Surrogate-model predictions for materials that may not exist:

Within ML-DFT-r2SCAN, MoZnSi(111) surface (Pnma) is found to have a work function of 4.5 eV.
Within ML-DFT-HSE06, In3Sn4Pt2 (P2/m) is found to have an estimated band gap of 0.0 eV.
CaTaNb2Ag3Pd10 (P-4m2) was studied in ML-DFT-r2SCAN, where its formation energy equals -0.3 eV per atom.
HfRu on BeTe(001) was studied in ML-DFT-r2SCAN, where its interface energy equals 1.2 J/m².
Within ML-r2SCAN+U and HSE06, Ni<sub>2</sub>As<sub>2</sub>O<sub>7</sub> (P-1) is found to have a static dielectric constant of 9.
an AlAs<sub>0.5</sub>P<sub>0.5</sub>/In<sub>0.1875</sub>Al<sub>0.8125</sub>As<sub>0.5</sub>P<sub>0.5</sub> heterostructure, (001) orientation, at the in-plane lattice constant of GaAs was studied in ML-HSE06 with spin–orbit coupling (remark: this method failed a lab check), where its electron barrier from the first layer into the second equals 0.2 eV.
Within ML-r2SCAN+U, Sr<sub>8</sub>Y<sub>4</sub>Co<sub>4</sub>Se<sub>15</sub>O<sub>5</sub>(100) surface (P1) (from the bulk band edges) is found to have an ionization energy of 4.9 eV.
Within ML-r2SCAN+rVV10, non-crystalline La<sub>0.54</sub>P<sub>0.46</sub>O<sub>1.43</sub>N<sub>0.36</sub> (remark: a learned potential made the glass) is found to have a formation energy of -2.9 eV/atom.
tetragonal Ba<sub>2</sub>SnO<sub>4</sub>(001) contacted by CsCl-type HoRh(110), fit 2 was studied in ML-r2SCAN+rVV10 with HSE06 band edges (remark: this method failed a lab check; 4f levels left out), where its electron barrier equals 0.4 eV.
Within ML-DFT-r2SCAN, Tl4Al6SiO13 (I-4c2) is found to have a hole mass of 4 m_e.
Hg<sub>2</sub>CdZnS<sub>4</sub> (I-42m) was studied in ML-DFT-HSE06, where its estimated band gap equals 1.4 eV.
Hydrogen at the oxygen position in Ca<sub>4</sub>Sb<sub>2</sub>O (I4/mmm) was studied in ML-DFT-HSE06 (remark: further charges may be stable), where its transition level above valence band (+1/0) equals 0.8 eV.